ML-r²SCAN+rVV10 with HSE06 band edges predicts that Co on Al's site in Ba2Al2Te5 (C2/c) (remark: further charges may be stable) has an E(−/0) - E_VBM of 0.61 eV. ML-r²SCAN predicts that the Al4 Co3 Ru1(100) surface (Im-3m, No. 229) has a γ_surf of 2.91 J/m^2.